Machine-learning estimates, not calculations

Compound	Functional	Remark	Work of separation [J/m²]
tetragonal Cu2CdSnTe4 (001) with a cubic CoSi (100) overlayer	estimated r²SCAN+rVV10	this method failed a lab check: work of separation	1.53
orthorhombic BaPdS2 (010) with a tetragonal Sn (101) overlayer	estimated r²SCAN+rVV10	this method failed a lab check: work of separation	0.76